At the ML-DFT-r2SCAN level, amorphous Si87Ti13 oxide (remark: a learned potential made the glass) shows a static relative permittivity of 4.5. According to ML-DFT-r2SCAN, Y<sub>8</sub>PdPt<sub>2</sub>Rh<sub>3</sub> (P4<sub>2</sub>nm, tetragonal) has a plasma energy ħω_p of 3.7 eV. According to ML-r2SCAN+rVV10, single-layer HfS<sub>2</sub> in contact with Ru(10-10) has a work per unit area to rigidly separate the interface of 2.1 J/m². According to ML-DFT-r2SCAN, HfTi<sub>4</sub>C<sub>4</sub>N (R-3m, rhombohedral) has an E<sub>f</sub> of -1.2 eV/atom. According to ML-r2SCAN+U, Ta<sub>2</sub>VO<sub>7</sub> (P-31m, trigonal) has a hole effective mass of 5 mₑ. At the ML-r2SCAN+rVV10 level, CoAl(110) on CaF2(110) (fluorite structure) (remark: this method failed a lab check) shows an ideal work of separation (W<sub>sep</sub>) of 0.5 J/m². At the ML-DFT-r2SCAN level, Mn<sub>6</sub>GaAs<sub>5</sub> (Pbam, orthorhombic) shows an E<sub>f</sub> of -0.4 eV/atom. According to ML-r2SCAN+U, HgGe<sub>2</sub>F<sub>6</sub> (P2<sub>1</sub>/c, monoclinic) (evaluated at temperature T = 300 K) has an isotopically pure lattice thermal conductivity of 0.6 W/mK. According to ML-r2SCAN+rVV10, Cu<sub>4</sub>Re<sub>6</sub>Te<sub>3</sub>S<sub>8</sub> (R-3c, rhombohedral) has an electron band mass of 1.9 mₑ. At the ML-r2SCAN+rVV10 level, single-layer HfS<sub>2</sub> in contact with Co(10-10) shows a work per unit area to rigidly separate the interface of 1.4 J/m². According to ML-r2SCAN+rVV10, amorphous silicon calcium sodium magnesium oxide (Ca/(Si+Ca+Na+Mg) = 0.2, Na/(Si+Ca+Na+Mg) = 0.11, Mg/(Si+Ca+Na+Mg) = 0.09) (remark: a learned potential made the glass) has a material density of 2.6 g/cc. At the ML model of the study of adsorption in HSE06+D4 (starting from r2SCAN's structures) level, the (131) facet of Zr<sub>8</sub>C<sub>7</sub>Te<sub>2</sub> (Cmmm, orthorhombic) shows an OH adsorption energy (HSE06+D4) of -1.2 eV.